Estimates for ideal, clean interfaces

Calculations on a cubic PdCu3(100)/cubic zinc aluminate (100) junction with estimated r²SCAN+rVV10 (remark: this method failed a lab check: work of separation) yield a work of separation of 1.8 J/m². With estimated r²SCAN+rVV10, we obtain for a cubic SrMg(111)/rhombohedral Ba3As2O8(0001) junction (remark: this method failed a lab check: work of separation) a work of separation of 1 J/m². With estimated r²SCAN+rVV10, we obtain for a cubic LaRu2(110)/hexagonal titanium(10-11) junction a work of separation of 4.8 J/m². With estimated r²SCAN+rVV10, we obtain for a hexagonal strontium(0001)/monoclinic tantalum pentoxide (100) junction (remark: this method failed a lab check: work of separation) a work of separation of 1.5 J/m².